Estimates from a network trained on simulations for materials that may not exist (not calculations).

At the ML-r2SCAN level, the (1 0 2̄) Hg₅AgPd₆ surface [P2/m, No. 10] shows a vacuum work function of 4.6 eV. At the ML-r²SCAN+rVV10 level, a-Ta–La–Al–O (22.8 at.% Ta, 4.6 at.% La, 3.4 at.% Al and 69.1 at.% O) (remark: a learned potential made the glass) shows a mass density of 7.1 g/cm3. At the ML-r²SCAN+rVV10 level, the (1 0 7) thorium monosulphide surface [I4₁md, No. 109] shows a γ_surf of 1.4 J/m². According to ML-r2SCAN, LaNiNa [P-62m] has an electrical resistivity at 300 K of 88 μΩ·cm. At the ML-r2SCAN level, amorphous SiO2/HfO2 with an oxide layer of 75% Mg and 25% Na (remark: a learned potential made the glass; this method failed a lab check; the HfO2 is largely crystalline) shows a threshold voltage shift of -0.75 V. According to ML-r²SCANh, Cr₃As₂S₄ [P2₁/c, No. 14] has a formation enthalpy of -0.7 eV/atom. According to ML-r²SCAN+rVV10, the (11-2) surface of TaMo2Te6 [C2/m] has a γ_surf of 0.4 J/m². At the ML-r2SCAN level, the (101̄1) PtBa₆N surface [P3̄1m, No. 162] shows a γ_surf of 0.3 J/m². According to ML-r2SCAN, crystalline HfZrN₂/amorphous SiO₂ (remark: a learned potential made the glass) has a W_sep (unrelaxed) of 0.8 J/m². According to ML-r²SCAN+rVV10, Be₃Mn₈Mg₂Ge₃S₁₆ [Pc, No. 7] has a formation enthalpy of -1.0 eV/atom. At the ML-r²SCAN with HSE06 band edges level, N on S's site in Li3Pb2PaS6 [C2/m] (in the growth that favours it most) (remark: further charges may be stable) shows a defect formation energy E^f for a mid-gap Fermi level of 1.7 eV. According to ML-r2SCAN, a PtSn₂ contact to SiGe(001) has a γ_int of 0.7 J/m².